These calculated values have been blurred a little, so none is exact

compound & symmetry & case & functional & remark & result \\
\hline
gallium arsenide & F-43m, No. 216 & Hf–vacancy pair moving on the Ga sublattice, zinc-blende, doubly negative & approximate HSE06 hybrid DFT & - & 3D migration barrier 1.63 eV \\
yttrium oxide & Ia-3, No. 206 & Co_i diffusion, bixbyite, singly positive, unpaired electrons: 2 & approximate r2SCAN meta-GGA & - & 3D migration barrier 0.71 eV \\
yttrium oxyfluoride & R-3m, No. 166 & Ti_i diffusion, rhombohedral, net charge +4 & approximate r2SCAN meta-GGA & r2SCAN's barrier changed by +0.55 eV from the smaller supercell to the larger, so it may not be converged in the cell's size; In r2SCAN a form with the displaced host atom further from the guest, or the host further rearranged, lies up to 0.8 eV below the lowest compact form; In r2SCAN the search met a form with two or more host atoms on other elements' sites, 3.5 eV under the path's top; The r2SCAN search in 96 sites also met a path whose top is at only about 2.0 eV & migration barrier in the (0 0 1) plane 2.64 eV \\
zinc selenide & F-43m, No. 216 & F_i diffusion, zinc-blende, singly negative & approximate r2SCAN meta-GGA & - & 3D migration barrier 1.52 eV \\
hafnium oxide & Pca2_1, No. 29 & Y–vacancy pair moving on the Hf sublattice, polar orthorhombic, net charge -5 & approximate r2SCAN meta-GGA & The r2SCAN search in the smaller supercell gave a path whose top lies 0.7 eV above this path's highest saddle in that same cell; The guest and the vacancy have formal charges of one sign, so they may repel, and be kept together only by the definition & barrier to migration in the [0 0 1] direction 2.21 eV \\
gallium antimonide & F-43m, No. 216 & Ar_i diffusion, zinc-blende, net charge 0 & approximate r2SCAN meta-GGA & - & 3D migration barrier 1.36 eV \\
tungsten disulfide & P6_3/mmc, No. 194 & Hf_i diffusion, bulk 2H, net charge 0 & approximate HSE06 hybrid DFT & In r2SCAN a form with the displaced host atom further from the guest, or the host further rearranged, lies up to 0.2 eV below the lowest compact form; If the spin changes on the way, to 2 unpaired electrons, the barrier in r2SCAN could be as low as 0.64 eV; If the spin changes on the way, to 2 unpaired electrons, the barrier in HSE06 could be as low as 0.69 eV & migration barrier in the (0 0 1) plane 0.78 eV \\
Ag & Fm-3m & Mo migration by the vacancy mechanism, fcc, on Ag's site, paired with a vacancy of Ag & approximate r2SCAN meta-GGA & - & 3D migration barrier 0.85 eV \\
indium phosphide & F-43m, No. 216 & Ti_i diffusion, zinc-blende, net charge +4 & approximate r2SCAN meta-GGA & - & 3D migration barrier 2.22 eV \\
carbon & Fd-3m, No. 227 & Cu_i diffusion, diamond-cubic, net charge 0, unpaired electrons: 1 & approximate r2SCAN meta-GGA & - & 3D migration barrier 0.3 eV \\
magnesium oxide & Fm-3m, No. 225 & N–vacancy pair moving on the O sublattice, rock-salt, singly positive & approximate HSE06 hybrid DFT & - & 3D migration barrier 1.96 eV \\
LiTaO3 & R3c & W migration by the interstitial mechanism, rhombohedral, charge +6 & approximate r2SCAN meta-GGA & In r2SCAN a form with the displaced host atom further from the guest, or the host further rearranged, lies up to 0.2 eV below the lowest compact form; In r2SCAN the search met a form with two or more host atoms on other elements' sites, 3.4 eV under the path's top; The lowest form's or the saddle's largest moves, in the smaller cell and then in HSE06, add up to over 0.8 Å, so HSE06's value is less sure & 3D migration barrier 4.88 eV \\
Ge & Fd-3m & S migration by the interstitial mechanism, diamond-cubic, charge 0 & approximate r2SCAN meta-GGA & - & 3D migration barrier 1.1 eV \\
aluminum arsenide & F-43m, No. 216 & Mo_i diffusion, zinc-blende, net charge 0 & approximate HSE06 hybrid DFT & At the highest saddle the closed shell isn't the lowest electronic state; If the spin changes on the way, to 4 unpaired electrons, the barrier in r2SCAN could be as low as 2.25 eV; If the spin changes on the way, to 4 unpaired electrons, the barrier in HSE06 could be as low as 2.22 eV; If the spin changes on the way, to 2 unpaired electrons, the barrier in r2SCAN in the smaller cell could be as low as 2.72 eV & 3D migration barrier 3.48 eV \\
ZnO & P63mc & Pt migration by the interstitial mechanism, wurtzite, charge 0 & approximate r2SCAN meta-GGA & - & migration barrier in the (0 0 1) plane 1.75 eV \\
strontium titanate & I4/mcm, No. 140 & He_i diffusion, tetragonal, net charge 0 & approximate HSE06 hybrid DFT & - & 3D migration barrier 1.18 eV \\
Si2N2O & Cmc21 & Mo migration by the interstitial mechanism, orthorhombic, charge +2, unpaired electrons: 4 & approximate HSE06 hybrid DFT & - & barrier to migration in the [0 0 1] direction 0.38 eV \\
gallium nitride & P6_3mc, No. 186 & In_i diffusion, wurtzite, singly positive & approximate r2SCAN meta-GGA & In r2SCAN a form with the displaced host atom further from the guest, or the host further rearranged, lies up to 0.2 eV below the lowest compact form & migration barrier in the (0 0 1) plane 1.09 eV \\
germanium dioxide & P4_2/mnm, No. 136 & Pd_i diffusion, rutile, net charge 0 & approximate r2SCAN meta-GGA & - & barrier to migration in the [0 0 1] direction 0.69 eV \\
alumina & C2/m, No. 12 & Si–vacancy pair moving on the Al sublattice, θ-phase, doubly negative & approximate HSE06 hybrid DFT & - & barrier to migration in the [0 1 0] direction 4.41 eV \\
zirconium silicate & I4_1/amd, No. 141 & Ge_i diffusion, zircon-type, net charge 0 & approximate HSE06 hybrid DFT & - & barrier to migration in the [0 0 1] direction 0.21 eV \\
boron arsenide & F-43m, No. 216 & Cr_i diffusion, zinc-blende, net charge 0 & approximate r2SCAN meta-GGA & At the highest saddle the closed shell isn't the lowest electronic state; If the spin changes on the way, to 4 unpaired electrons, the barrier in r2SCAN could be as low as 1.86 eV; If the spin changes on the way, to 4 unpaired electrons, the barrier in HSE06 could be as low as 1.51 eV; If the spin changes on the way, to 2 unpaired electrons, the barrier in r2SCAN in the smaller cell could be as low as 2.58 eV & 3D migration barrier 3.54 eV \\
BN & F-43m & La migration by the interstitial mechanism, zinc-blende, charge +3 & approximate r2SCAN meta-GGA & In r2SCAN a form with the displaced host atom further from the guest, or the host further rearranged, lies up to 1.0 eV below the lowest compact form & 3D migration barrier 4.2 eV \\
silicon carbide & F-43m, No. 216 & Al_i diffusion, 3C, triply positive & approximate r2SCAN meta-GGA & - & 3D migration barrier 2.74 eV \\